Task: estimate the ML-r2SCAN+rVV10 result for Hg2AuAlS4 (space group I-42m, tetragonal).
Answer: hole effective mass mh* 0.96 m0

Q: What does ML-r2SCAN+rVV10 give for AuI·2H2O (space group P-1, triclinic)?
A: The hole effective mass mh* is 1.04 m0.

Task: estimate the ML-DFT (r2SCAN) result for Li7Mg2SnHg2PS10 (space group R3m, rhombohedral).
Answer: hole effective mass mh* 1.23 m0

Q: What does ML-r2SCAN+rVV10 give for BiPS4 (space group P-42c)?
A: The hole effective mass mh* is 1.65 m0.

Task: estimate the ML-DFT (r2SCAN) result for Cr3MoO6 (space group P21/c, monoclinic).
Answer: hole effective mass mh* 6.6 m0

Task: estimate the ML-r2SCAN+rVV10 result for TlCaGaH6 (space group P-31c, trigonal).
Answer: hole effective mass mh* 0.49 m0

Task: estimate the ML-r2SCAN+U result for Cu2CdAmO6 (space group P1, triclinic).
Answer: hole effective mass mh* 3.4 m0

Q: What does ML-DFT (r2SCAN) give for Ca2YIn2BO8 (space group P21/m)?
A: The hole effective mass mh* is 3.7 m0.

Q: What does ML-r2SCAN+rVV10 give for Rb4SiGePd2S8 (space group Fddd, orthorhombic)?
A: The hole effective mass mh* is 4.5 m0.

Task: estimate the ML-DFT (r2SCAN) result for Lu2Pd2O7 (space group Fd-3m, cubic).
Answer: hole effective mass mh* 2.20 m0

Q: What does ML-r2SCAN+rVV10 give for Ca2SnSe4 (space group Cmmm, orthorhombic)?
A: The hole effective mass mh* is 0.79 m0.

Q: What does ML-DFT (r2SCAN) give for Rb3AlF6 (space group Cm, monoclinic)?
A: The hole effective mass mh* is 21.5 m0.